ML estimates:

formula	symmetry	case	functional	result
AuC2Nb3	P63/mmc, hexagonal	(10-12) face	ML-PBEsol	vacuum work function 3.72 eV
C12H12N2Te2	P-1, triclinic	-	ML-HSE06	predicted bandgap 2.12 eV
As2BK3	P42/mnm, tetragonal	(110) face, from the bulk band edges	ML-HSE06	ionisation energy 3.11 eV
LaMoN3	Pca21	-	ML-HSE06	predicted bandgap 1.99 eV